## In0.25Al0.1875Ga0.5625As/InxAl1−xP (x = 0.5) heterojunction grown on GaAs0.5625P0.4375(001)
ML-HSE06+SOC results
remark: this method failed a lab check
hole barrier from In0.25Al0.1875Ga0.5625As into In0.5Al0.5P: 0.80 eV